Surrogate-model predictions

crystal & method & remark & W_sep [J m⁻²] \\
\hline
P42/mnm CrO2(101) on Im-3m Cs(110) & ML-r2SCAN+rVV10 & - & 1.8 \\
film of Pm3̄m YbHg (100) on Ibam Ti₆Ge₅ (010) & ML-r2SCAN+rVV10 & - & 2.3 \\
film of P6₃/mmc NiAs (101̄0) on I4̄2d CuInSe₂ (110) & ML-r2SCAN+rVV10 & this method failed a lab check: work of separation & 0.6 \\
film of Pm3̄m YAg (110) on Imma BaPbO₃ (001) & ML-r2SCAN+rVV10 & this method failed a lab check: work of separation & 4.8 \\
I4/mcm Nb5Si3(101) on I4/mmm TiAl3(112) & ML-r2SCAN+rVV10 & - & 3.4 \\
film of P2₁/m Nb₂Se₃ (101̄) on Pm3̄m Ti₃AlN (110) & ML-r2SCAN+rVV10 & - & 2.7 \\
film of Pnma SrZrO₃ (010) on R3̄m CuCrO₂ (11̄02) & ML-r2SCAN+rVV10 & - & 1.8 \\
film of P4₂/mnm CoGa₃ (100) on Pa3̄ RuTe₂ (100) & ML-r2SCAN+rVV10 & this method failed a lab check: work of separation & 1.7 \\
Pm-3m Pd3Sn(111) on P42/mnm TaO2(100) & ML-r2SCAN+rVV10 & - & 1.4 \\
film of R3̄m RbSmO₂ (101̄4) on Cmc2₁ HfGeTe₄ (010) & ML-r2SCAN+rVV10 & - & 0.5 \\
film of I4/mcm Co₂B (110) on P6₂22 NbSi₂ (0001) & ML-r2SCAN+rVV10 & - & 4.7 \\
film of Pnma Sb₂S₃ (101) on Pm3̄m KMgF₃ (100) & ML-r2SCAN+rVV10 & - & 0.3 \\
V(110) on ThO2(110) (fluorite structure) & ML-r2SCAN+rVV10 & this method failed a lab check: a work of adhesion's change between two substrates & 1.7 \\
Pbcn W2C(101) on Pm-3m LaPd3(111) & ML-r2SCAN+rVV10 & - & 3.1 \\
film of P6/mmm TiB₂ (0001) on P3̄m1 TiS₂ (0001) & ML-r2SCAN+rVV10 & this method failed a lab check: work of separation & 3.6 \\
P-62m SrP(10-10) on Fddd Ag2SeO4(011) & ML-r2SCAN+rVV10 & - & 1.9 \\